Estimates, from a fitted model

For each compound: ML-estimated band gap [electron-volts]; ML-estimated shear modulus [gigapascals]; ML-estimated Debye temperature [kelvins]; ML-estimated hardness [GPa]
BeBiOsO6 | 1.20 37 309 5.8
ErGeSe₆Ta | 1.09 22 206 2.60
NaO₄Se (I4₁/a) | 4.34 15 293 1.35
Hg3AsS4F | 2.40 16 164 1.10
Zr₀.₉₃Ti₀.₀₇S₃ | 1.87 26 302 3.33
Cu₁.₃Tl₀.₇CdGeTe₄ | 0.67 15 171 1.69
CeO₆RuSr₂ | 1.42 53 381 8.2
Cs₀.₃₃Na₀.₆₇NiO₂ | 0.85 32 331 5.6
BaMoO₆SrZn | 2.72 58 381 8.2
Lu₀.₅₉Er₀.₄₁AsO₄ | 5.56 61 425 6.9
Nd₃O₄ | 4.20 48 348 6.3
Be₃Fe₂Ge₆O₁₈ | 3.48 53 528 9.5
Rb2TeBr2.7Cl3.3 | 2.18 7.5 144 0.76
La3AlTiSe7 | 0.91 25 229 3.52
Ag₆Ga₂Se₉Sm₂ | 1.32 19 191 1.60
NbO₆Sr₂Tm (Pm3̄m) | 3.96 80 451 7.7
Rb2VCu2S4 | 1.83 17 242 2.42
Cl₆NaRb₂Y | 6.77 11 208 0.68
SrCdSi₀.₉₇Sn₀.₀₃S₄ | 3.53 21 271 2.52
Ag₂BeEu₂Se₂Te₂ | 1.40 21 176 1.91
Dy₁.₃Nd₀.₇O₃ | 4.76 64 384 7.8
NiP4 (C2/c) | 0.39 71 514 9.2
Pr2CoGaO6 (R-3) | 1.96 80 462 11.4
RbTlSe₀.₁S₁.₉O₈ | 3.39 16 241 2.06